Estimated by a model fitted to DFT

Calculations on the Hf(10-11) [P6_3/mmc]/Dy(10-11) [P6_3/mmc] interface with surrogate r²SCAN+rVV10 yield a work of separation of 2.7 J/m². Calculations on the CuGaSe2(101) [I-42d]/TlAsS2(001) [P2_1/c] interface with surrogate r²SCAN+rVV10 yield a work of separation of 0.36 J/m². With surrogate r²SCAN+rVV10, we obtain for the V3Ge(111) [Pm-3n]/WS2(0001) [P6_3/mmc] interface (remark: this method failed a lab check: work of separation) a work of separation of 1.34 J/m². With surrogate r²SCAN+rVV10, we obtain for the V(110) [Im-3m]/ZrTe(11-20) [P-6m2] interface a work of separation of 2.79 J/m². With surrogate r²SCAN+rVV10, we obtain for the Ta2N(10-10) [P-31m]/TmAu(110) [Pm-3m] interface a work of separation of 3.06 J/m². With surrogate r²SCAN+rVV10, we obtain for the HgCdTe2(100) [P-4m2] [zincblende (110)]/HfSiO4(101) [I4_1/amd] interface a work of separation of 0.52 J/m². With surrogate r²SCAN+rVV10, we obtain for I41/amd YSi2(103) on I4/mmm MoSi2(110) a work of separation of 2.21 J/m². Calculations on the TaP(001) [I4_1md]/HoRh(100) [Pm-3m] interface with surrogate r²SCAN+rVV10 yield a work of separation of 5.28 J/m².